Output of a DFT surrogate for possibly hypothetical materials

Task: estimate the ML-r²SCAN+U result for tetragonal ordered Sr0.5Ca0.5CuO2 [P4/mmm].
Answer: estimated energy band gap 0.72 eV